At ambient conditions the ML-estimated elastic constant C11 of Ce₀.₁Y₀.₉Ag is 110 gigapascals.
Importantly, the ML-estimated elastic constant C11 of KCl0.66Br0.34 is 41 GPa.